- β-Ga0.5Al1.5O3/β-AlGa0.75In0.25O3 heterojunction grown on β-AlIn0.5Ga0.5O3(−201): an ML model of a dielectric-dependent hybrid with spin–orbit coupling (remark: this method failed a lab check) conduction-band edge of β-AlIn0.25Ga0.75O3 above that of β-Al1.5Ga0.5O3 -0.52 eV
- Sr0.5Pb0.5ZrO3/KNb0.75Sb0.25O3 on GdScO3(001): an ML model of a dielectric-dependent hybrid with spin–orbit coupling (remark: this method failed a lab check) conduction-band edge of KNb0.75Sb0.25O3 above that of Sr0.5Pb0.5ZrO3 -2.07 eV
- SrZrO3/Na0.5K0.5TaO3 heterojunction grown on Na0.5Ag0.5SbO3(001): an ML model of a dielectric-dependent hybrid with spin–orbit coupling (remark: this method failed a lab check) conduction-band edge of K0.5Na0.5TaO3 above that of SrZrO3 -1.72 eV
- SrSn0.75Zr0.25O3/KNbO3 heterojunction grown on KNbO3(001): an ML model of a dielectric-dependent hybrid with spin–orbit coupling (remark: this method failed a lab check) conduction-band edge of KNbO3 above that of SrZr0.25Sn0.75O3 -2.06 eV
- La0.5Bi0.5Lu0.5Y0.5O3/Sr0.5Ba0.5ZrO3 heterojunction grown on KSbO3(001): an ML model of a dielectric-dependent hybrid with spin–orbit coupling (remark: this method failed a lab check) conduction-band edge of Ba0.5Sr0.5ZrO3 above that of La0.5Bi0.5Lu0.5Y0.5O3 0.10 eV
- SrZrO3/KTaO3 heterojunction grown on SrTiO3(001): an ML model of a dielectric-dependent hybrid with spin–orbit coupling (remark: this method failed a lab check) conduction-band edge of KTaO3 above that of SrZrO3 -1.94 eV
- KNb0.5Sb0.5O3/Ba0.5Ca0.5ZrO3 on KNbO3(001): an ML model of a dielectric-dependent hybrid with spin–orbit coupling (remark: this method failed a lab check) conduction-band edge of Ba0.5Ca0.5ZrO3 above that of KNb0.5Sb0.5O3 1.14 eV
- PbTi0.25Zr0.75O3/BaSnO3 heterojunction grown on La0.5Bi0.5InO3(001): an ML model of a dielectric-dependent hybrid with spin–orbit coupling (remark: this method failed a lab check) conduction-band edge of BaSnO3 above that of PbZr0.75Ti0.25O3 -1.44 eV